This document contains no calculations or measurements, only machine-learned estimates of what each named method would give. Some random noise has been added.

Here the defect-defect binding energy for the Cl interstitial and a single Pd atom replacing La side by side in LaAlO3 (remark: all defects neutral) is given by estimated HSE06 as 3.6 eV.
With exchange and correlation described by estimated HSE06, the pairing energy (isolated neutral defects minus neutral pair, positive if bound) for one W atom in place of a host Si atom with the Mn_i defect as its nearest neighbour in hafnon, HfSiO4 is about 4.8 eV.
System: the first-neighbour pair formed by F on the O sublattice and an interstitial W atom in litharge-type SnO; functional: estimated HSE06; neutral-pair binding energy: -0.8 eV.
Estimated pair stabilization energy (energy saved by combining two neutral defects into a neutral complex) for the Ni adatom next to a single Mo adatom in monolayer MoS2 (estimated HSE06): about 1.7 eV.
